At the ML-DFT (r2SCAN) level, triclinic WRu2Ir2InMn2 [P-1] shows a plasma energy of 2.6 eV.
At the ML-DFT (r2SCAN) level, largely disordered Sc3Ru on amorphous HfSiO4 (remark: a learned potential made the glass) shows an unrelaxed W_sep of 3.7 J/m2.
At the ML-DFT (r2SCAN) level, the (100) surface of YTa3N4 [Pm-3m] shows an Ead of N using r²SCAN of -0.7 eV.
According to ML-DFT (r2SCAN), tetragonal uranium cobalt germanide UCo2Ge [P4/mmm] has a formation energy per atom of -0.2 eV per atom.
At the ML-r2SCAN+rVV10 level, a neutral Mg vacancy in Mg6Sn5P12 [I-43m] (Mg-rich) shows a formation energy of 3.9 eV.
According to ML-hybrid DFT (HSE06), tetragonal cobalt protactinium uranium oxide Co2PaUO8 [I-4m2] has a predicted electronic band gap of 2.2 eV.
At the ML-r2SCAN with HSE06 band edges level, Cl on Se's site in BaMgSn2Se6 [P1] (in the growth that favours it most) (remark: further charges may be stable) shows a midgap formation energy of 0.8 eV.
According to ML-r2SCAN with HSE06 band edges, a substitutional vanadium impurity at the Ge site in triclinic Na4GeO4 [P-1] (remark: further charges may be stable) has a (+/0) charge transition level above the VBM of 3.5 eV.
According to ML-r2SCAN on a learned potential's paths, Sn migration by the vacancy mechanism in Na4Sn6MoN4O5 [Cm] (charge: 3, path: the easiest) has an activation barrier for hopping of 1.1 eV.
At the ML-DFT (r2SCAN) level, orthorhombic barium lutetium hafnium nitride BaLuHf2N4(010) [Pmma] shows an electron work function of 2.0 eV.
At the ML-r2SCAN with HSE06 band edges level, YSb on Ge(110) (remark: this method failed a lab check) shows an Ec − EF at the interface of 0.6 eV.
At the ML-hybrid DFT (HSE06) level, a-Si0.48La0.36Y0.16OxNy (N/(N+O) = 0.18) (remark: a learned potential made the glass) shows a predicted electronic band gap taking tail states into account of 4.5 eV.